Estimated by a model fitted to DFT

One S atom in place of a host Si atom paired with Co occupying one Si site at nearest-neighbour distance in silicon was studied in ML-predicted HSE06 (remark: shallow levels aren't counted), where its E_C − ε(+1/0) equals 0.23 eV.
Within ML-HSE06, a nearest-neighbor pair of Li at a Si site and C in place of one O atom in α-quartz SiO2 in P3221 (remark: shallow levels aren't counted) is found to have an energy of the +1/-1 transition below the conduction band bottom of 3.91 eV.
Ge substituting for Si directly beside the Au_C substitutional defect in 4H-SiC was studied in ML-estimated HSE06 (remark: shallow levels aren't counted), where its charge transition level (+2/+1) below the conduction band minimum equals 3.01 eV.
Within ML-HSE06, O on Al's site next to interstitial O in sapphire (Al2O3) (remark: shallow levels aren't counted) is found to have a distance of the -5/-6 level below the conduction band of 0.55 eV.
Mo on Ge's site next to Sn on Ge's site in rutile GeO2 in P42/mnm was studied in ML-estimated HSE06 (remark: shallow levels aren't counted), where its transition level below conduction band (+1/0) equals 0.74 eV.
Within surrogate HSE06, Fe replacing a Hf atom next to an extra, interstitial Cu atom in m-HfO2 (remark: shallow levels aren't counted) is found to have a distance of the +3/+2 level below the conduction band of 5.54 eV.
S on N's site next to Ti on B's site in bulk hexagonal BN was studied in ML-estimated HSE06 (remark: shallow levels aren't counted), where its depth of the +2/+1 level below the CBM equals 4.29 eV.
Within ML-predicted HSE06, the Li_Al-N_i pair in wurtzite AlN (remark: shallow levels aren't counted) is found to have a ε(-2/-3) measured down from the conduction band edge of 1.25 eV.
Within ML-HSE06, a Ti atom occupying a Sn site paired with Ti in place of one Sn atom in rutile SnO2 (remark: shallow levels aren't counted) is found to have a +1/0 level below the conduction band minimum of 2.23 eV.
Mn on the Zn sublattice in the first coordination shell of Y substituting for Zn in zinc-blende ZnTe was studied in ML-predicted HSE06 (remark: shallow levels aren't counted), where its +1/0 transition level relative to the CBM (downward) equals 1.14 eV.
Within estimated HSE06, a single Mn atom replacing W next to substitutional Ta on the W site in 2H-WSe2 (remark: shallow levels aren't counted) is found to have a distance of the 0/-1 level below the conduction band of 0.46 eV.